Neural-network predictions for known or invented materials

Within ML-r²SCAN, SrGaHfTaO7 (space group Imma) is found to have a bulk modulus B0 of 179 GPa.